Estimated by a model fitted to DFT

Within estimated r2SCAN+rVV10, Ta2Ni(110) on magnesium metagermanate (110) (remark: this method failed a lab check: work of separation) is found to have an ideal work of separation (W_sep) of 2.41 J/m^2.
C2/m NbTe2(10-1) on Fm-3m SrO(100) was studied in estimated r2SCAN+rVV10 (remark: this method failed a lab check: work of separation), where its ideal work of separation (W_sep) equals 0.4 J/m^2.
Within estimated r2SCAN+rVV10, scandium(0001) on a Ti-terminated Ti2SC(0001) (211 MAX structure) substrate (remark: this method has passed no lab check, and failed one on pairs that react) is found to have a separation work of 3.37 J/m^2.
tantalum arsenide (101) on rubidium calcium fluoride (110) was studied in estimated r2SCAN+rVV10 (remark: this method failed a lab check: work of separation), where its ideal work of separation (W_sep) equals 1.04 J/m^2.